Machine-learning estimates, not calculations

ferroelectric orthorhombic HfO2, C in place of one O atom next to a Sn_Hf substitution / ML-HSE06 / pair binding energy (C_O(+4) + Sn_Hf(0) → C_O–Sn_Hf(+4)): 1.02 eV
wurtzite GaN (space group P63mc), O on N's site next to P on Ga's site / estimated HSE06 / binding energy (positive if they attract) (Fermi level at mid-gap): -1.45 eV
3C-SiC (space group F-43m), Ge_Si-V_Si pair / estimated HSE06 / binding energy associated with Ge_Si(0) + v_Si(0) → Ge_Si–v_Si(0): -0.03 eV
alpha-quartz SiO2 (space group P3221), V_O defect with the Li-on-Si substitution as its nearest neighbour / ML-HSE06 / charge-conserving binding energy for Li_Si(-1) + v_O(+2) → Li_Si–v_O(+1): 5 eV